| Compound | Space group | Functional | Fraction of daylight transmitted by a 10-nm-thick film [%] |
|---|---|---|---|
| Y6Ga12Mo2Rh3Au | Amm2 | ML-r2SCAN meta-GGA | 22.2 |
| Er3Ga8SiAg5Au6 | P-3m1 | ML-r2SCAN meta-GGA | 23.4 |
| TeSb4Zn2 | R-3m | ML-r2SCAN meta-GGA | 18.4 |
| KCaScIn9 | Pm | ML-r2SCAN meta-GGA | 18.2 |
| Ag1 Bi1 Cu6 | P-6m2 | ML-r2SCAN meta-GGA | 27.6 |
| Cu1 Sc2 Si2 | Pm | ML-r2SCAN meta-GGA | 26.1 |
| Hf3 Pt7 | C2/m | ML-r2SCAN meta-GGA | 18.1 |
| Bi3 Pt2 | P6_3/mmc | ML-r2SCAN meta-GGA | 20.1 |
| SrLaRu | Pmmn | ML-r2SCAN+rVV10 | 28.6 |
| Ca3 Nb2 Si7 | Cmmm | ML-r2SCAN meta-GGA | 26.9 |
| F1 Ni1 Zr1 | P-62m | ML-r2SCAN meta-GGA | 27.8 |
| As2 Pd7 Ta1 | I4/mmm | ML-r2SCAN meta-GGA | 17.9 |
| CuFe4 | Ccce | ML-r2SCAN meta-GGA | 27.1 |
| Al1 Ga1 La1 | Imm2 | ML-r2SCAN meta-GGA | 23.0 |
| Au10 La1 Se1 | Pmmm | ML-r2SCAN meta-GGA | 31.9 |
| Cu1 In3 Si2 | P-3m1 | ML-r2SCAN meta-GGA | 13.3 |
| In3Co7Ag6Ge5 | P-31m | ML-r2SCAN meta-GGA | 26.8 |
| Cr8 Ta2 Ti1 | C2/m | ML-r2SCAN meta-GGA | 13.9 |
| Cu1 Hf7 Mo8 Sc7 Ti1 | Pm | ML-r2SCAN meta-GGA | 21.3 |
| Sr2Au3Ga4Bi | P-4m2 | ML-r2SCAN meta-GGA | 24.9 |
| Al7 C8 Fe8 Ir16 Sc1 | P4/mmm | ML-r2SCAN meta-GGA | 21.7 |
| Mo1 Sr3 W1 | C2/m | ML-r2SCAN meta-GGA | 36.4 |
| Ca2NiSi3 | P6/mmm | ML-r2SCAN meta-GGA | 35.9 |
| Ca1 In12 Rh4 | Im-3 | ML-r2SCAN meta-GGA | 19.8 |
| Al1 Sc6 Sn1 | P4/mmm | ML-r2SCAN meta-GGA | 33.6 |
| B35 Ge5 Ni24 Sc16 | P-4m2 | ML-r2SCAN meta-GGA | 26.0 |
| B3 Fe2 Sb3 Y1 | P-43m | ML-r2SCAN meta-GGA | 23.5 |
| Ca2Al3Hg3 | P-1 | ML-r2SCAN meta-GGA | 18.8 |
| Mg12ZnGa3 | P4/mmm | ML-r2SCAN meta-GGA | 19.8 |
| Rh4 Sc3 Th4 Y9 | C222_1 | ML-r2SCAN+rVV10 | 26.5 |
| Be1 Re1 Ti2 | Pmma | ML-r2SCAN meta-GGA | 17.6 |
| Ag8 Al3 Sn2 | C2/m | ML-r2SCAN meta-GGA | 20.5 |